Estimates, from a fitted model

For each compound: ML-estimated Debye temperature [kelvins]; ML-estimated average atomic volume [Å³]; ML-estimated total thermal conductivity [W/(m K)]; ML-estimated compression modulus [GPa]
Li3Mg2SbO6 | 637 9.37 3.77 109
BaPdGd2 | 144 32.2 4.17 32.8
Al0.91Ge0.09Ni | 475 12.06 51 160
Cl0.1365Br0.7735Se2 | 144 29.5 0.81 14.6
Re7Nb2.25B0.75 | 327 14.63 12.3 346
Te0.96W0.04O2 | 244 14.72 2.01 50
NaCaAs | 328 25.0 2.60 40.9
AgMn3Ge (P213, No. 198) | 322 15.12 7.8 87